Estimates for ideal, clean interfaces

With ML-estimated r2SCAN+rVV10, we obtain for Fd-3m LaRh2(111) on Pm-3m LuMg(110) a work per unit area to separate the interface into two free surfaces of 2.6 J/m2. With ML-estimated r2SCAN+rVV10, we obtain for a Zr(0001)/Co2MnGe(110) junction a work per unit area to separate the interface into two free surfaces of 4.3 J/m2. With ML-estimated r2SCAN+rVV10, we obtain for a Nb5Te4(100)/Mo(100) junction a work per unit area to separate the interface into two free surfaces of 2.1 J/m2. With ML-estimated r2SCAN+rVV10, we obtain for a Ni3N(10-11)/Re(0001) junction a work per unit area to separate the interface into two free surfaces of 4.7 J/m2. Calculations on a FeGa3(001)/Ca4Al6O13(100) junction with ML-estimated r2SCAN+rVV10 yield a work per unit area to separate the interface into two free surfaces of 1.2 J/m2. With ML-estimated r2SCAN+rVV10, we obtain for a ScCl3(0001)/ZrS2(0001) junction a work per unit area to separate the interface into two free surfaces of 0.2 J/m2. Calculations on a ZnSnSb2(110)/CsCuO(110) junction with ML-estimated r2SCAN+rVV10 yield a work per unit area to separate the interface into two free surfaces of 0.4 J/m2. With ML-estimated r2SCAN+rVV10, we obtain for Cd(0001) on a V2O5(001) substrate (remark: this method failed a lab check: a work of adhesion's change between two substrates) a reversible work per unit area to separate the interface into two free surfaces of 0.6 J/m2.